Learned estimates of DFT results for known or invented materials (not first-principles results)

Task: estimate the ML-r2SCAN with HSE06 band edges result for the interface between ScGa and AlN (000-1) (remark: this method failed a lab check).
Answer: electron Schottky barrier 2.05 eV

Q: What does ML-r2SCAN+rVV10 give for Y6As2PTe3 (C2/m)?
A: The plasma frequency ω_p is 3.37 eV.

Q: What does ML-r2SCAN+rVV10 with HSE06 band edges give for R-3 CaSnF6 (01-12) with an I4/mmm Gd2BiO2 (101) overlayer (remark: this method failed a lab check; 4f levels left out)?
A: The electron Schottky barrier is 0.72 eV.

Task: estimate the ML-r²SCAN result for BaTiGe3O9 (P-6c2).
Answer: hole mass 3.5 mₑ